Formula; Space group; Functional; Shear elastic modulus [GPa]
VON; Pca2_1; ML-r²SCAN; 86
In3Mg; P4/mmm; ML-r²SCAN; 8.7